Q: What does ML-r²SCAN+rVV10 give for melt-quenched amorphous (Y2O3)0.362(SiO2)0.425(B2O3)0.213 (remark: a learned potential made the glass)?
A: The formation energy is -3.32 eV/atom.